Y9Ba [Cmmm], (001) surface
functional: ML-r2SCAN
specific surface energy: 0.8 J m-2